Approximate values from a learned model for real and hypothetical materials (not simulated directly)

At the ML-r2SCAN+rVV10 with HSE06 band edges level, 1L MoSSe (S side down) supported on zirconium silicon selenide (remark: this method failed a lab check) shows a Schottky barrier height for electrons of 0.6 eV.

According to ML-r²SCAN, the strontium nickel zinc germanide Sr2NiZn3Ge4 (P-4m2, No. 115) has a bulk modulus K of 71 GPa.

At the ML-r2SCAN+rVV10 with HSE06 band edges level, As_Se in barium indium selenide BaIn2Se4 (Fddd, No. 70) (remark: further charges may be stable) shows an acceptor ionization energy (0/−1) of 1.2 eV.

According to ML-r²SCAN, the (110) surface of Na4Mn5O12 (C2/c) (from the bulk band edges) has an ionisation energy of 5.2 eV.

According to ML-HSE, GeBaO4 (I41md) has an electronic part of the relative permittivity (εel) of 3.2.

According to ML-r2SCAN+U+rVV10, the calcium lead indium chloride CaPbInCl5 (C2/c, No. 15) has a predicted Eg of 3.7 eV.

According to ML-r²SCAN, a (100)-oriented surface of hafnium zirconium silicide Hf3Zr2Si4 (P41212, No. 92) has an E_vac − EF of 4.0 eV.

At the ML-r²SCAN level, the (101) surface of LiTb4CuO8 (C2/c) (from the bulk band edges) (remark: 4f levels left out) shows an ionisation energy of 6.0 eV.

According to ML-HSE, Te_i in AlAgTeS (I212121, No. 24) (remark: further charges may be stable) has a (+1/0) thermodynamic transition level above the valence band edge of 0.6 eV.

At the ML-HSE level, the lithium vanadium cadmium sulfide Li9V3Cd2S14 (P21, No. 4) shows an electronic part of the relative permittivity (εel) of 4.2.

At the ML-r2SCAN+rVV10 level, TaNi3 (100) on top of zinc orthostannate (010) [spinel (110)] (remark: this method failed a lab check) shows an interface separation energy of 3.2 J/m^2.

At the ML-r2SCAN+rVV10 level, dysprosium dihydride (111) on top of silicon (110) (remark: this method failed a lab check) shows an interface separation energy of 2.2 J/m^2.

According to ML-r²SCAN, Hf2Y6Na4Se3S12 (Pna21, No. 33) has a me* of 0.9 m_0.

According to an ML model of a dielectric-dependent hybrid + SOC, the junction between β-Al0.5In0.5GaO3 and β-AlGaO3, coherently strained to (001)-oriented β-Al0.75In0.25GaO3 (remark: this method failed a lab check) has a band offset CBM(β-AlGaO3) − CBM(β-Al0.5In0.5GaO3) of 0.9 eV.

According to ML-r2SCAN+U, the (110) surface of SmY3HfGe3O12 (P-1) (from the bulk band edges) (remark: 4f levels left out) has an ionisation energy of 5.3 eV.

According to ML-r2SCAN+rVV10, the cobalt germanide Co5Ge2 (R-3m, No. 166) has a shear modulus G of 78 GPa.

At the ML-r²SCAN level, Ge11Sb30P20Se39 glass (remark: a learned potential made the glass) shows a static dielectric constant of 23.

According to ML-r²SCAN, an InRu/amorphous alumina gate stack (remark: a learned potential made the glass) has an unrelaxed W_sep of 0.5 J/m^2.

According to ML-r2SCAN+rVV10, barium copper tin sulfide (BaCu2SnS4) (Ama2, No. 40) (at 300 kelvin) has a lattice thermal conductivity κ_pure of isotopically pure material of 1.9 W m⁻¹ K⁻¹.

According to ML-r2SCAN+rVV10 with HSE06 band edges, a palladium(II) selenide (100)/hafnium silicate (100) junction has a band offset VBM(PdSe) − VBM(HfSiO4) of 3.1 eV.

According to ML-r2SCAN with HSE06's shift, amorphous Ta57Si43 oxide (remark: a learned potential made the glass; this method failed a lab check) has a predicted Tauc gap of 5.0 eV.

At the ML-r2SCAN+rVV10 level, C14H10O4Cl2 (P-1) shows a me* of 5 m_0.

According to ML-HSE06 + SOC, the junction between In0.6875Al0.125Ga0.1875As0.875Sb0.125 and InAsSb (56.25% Sb), coherently strained to (001)-oriented In0.5Ga0.5Sb (remark: this method failed a lab check) has a band offset CBM(InAs0.4375Sb0.5625) − CBM(In0.6875Al0.125Ga0.1875As0.875Sb0.125) of 0.2 eV.

At the ML-HSE06 + SOC level, the junction between In0.5Al0.5As0.8125Sb0.1875 and AlGaSb (37.5% Al), coherently strained to (001)-oriented InP (remark: this method failed a lab check) shows a band offset VBM(In0.5Al0.5As0.8125Sb0.1875) − VBM(Al0.375Ga0.625Sb) of -0.7 eV.

At the ML-r2SCAN with HSE06 band edges level, a film of tantalum disilicide on germanium (100) (remark: this method failed a lab check) shows a Schottky barrier height for electrons of 0.6 eV.

According to ML-r²SCAN, a (11-20)-oriented surface of Pt5Bi7Ga3Mn42Ca7 (P3m1, No. 156) has a surface formation energy of 1.1 J/m^2.

According to ML-r²SCAN, the (001) surface of Rb2CdGeS4 (C2/c) has an ionisation energy of 4.9 eV.

At the ML-r²SCAN level, a (103)-oriented surface of K2Sb2Te3Ru3S7 (I-42m, No. 121) shows an ionisation energy of 4.4 eV.

At the ML-r2SCAN+U level, the (100) surface of TiO(SeO4) (P4/n) shows a surface formation energy of 0.6 J/m^2.

At the ML-r2SCAN+rVV10 with HSE06 band edges level, monolayer BiOBr on Au(100) (remark: this method failed a lab check) shows a Schottky barrier height for electrons of -0.2 eV.

According to ML-HSE, Cd_Zn in Zn2Si2AsP3 (C2, No. 5) (remark: further charges may be stable) has an acceptor ionization energy (0/−1) of 2.2 eV.

At the ML-r²SCAN level, AuCo14Mn2TiY (P4/nmm, No. 129) shows a plasma frequency of 3.3 eV.